{"compound": "C20Na22CuN4O8", "space_group": "P-1, no. 2", "method": "ML-r²SCAN+rVV10", "m_e* (DOS) [m_e]": 6}
{"compound": "Na6Sr2Mn3SnI18", "space_group": "R3, no. 146", "method": "ML-r²SCAN+U+rVV10", "m_e* (DOS) [m_e]": 5}
{"compound": "Te6S3O20", "space_group": "Pm, no. 6", "method": "ML-DFT (r2SCAN)", "m_e* (DOS) [m_e]": 4}
{"compound": "C10H18P4Cu6", "space_group": "P-1, no. 2", "method": "ML-r²SCAN+rVV10", "m_e* (DOS) [m_e]": 1.5}
{"compound": "TiPd3O9", "space_group": "Cc, no. 9", "method": "ML-r²SCAN+U", "m_e* (DOS) [m_e]": 4}
{"compound": "Na4AcEr3Po8", "space_group": "P63/m", "method": "ML-DFT (r2SCAN)", "m_e* (DOS) [m_e]": 1.0}
{"compound": "NaSr3Co3NiO8", "space_group": "P4mm, no. 99", "method": "ML-hybrid DFT (HSE06)", "m_e* (DOS) [m_e]": 1.8}
{"compound": "Rb3AsSn2S6", "space_group": "C2/m", "method": "ML-r²SCAN+rVV10", "m_e* (DOS) [m_e]": 1.0}